Calculated results with some random noise added

With approximate HSE06, we obtain for the first-neighbour pair formed by the N_O substitutional defect and a single F atom replacing O in rhombohedral LaAlO3 a binding energy of the neutral pair of 3.87 eV.
Calculations on a single C vacancy directly beside one N atom in place of a host C atom in diamond with approximate HSE06 yield a binding energy (positive if they attract) (Fermi level at mid-gap) of 3.35 eV.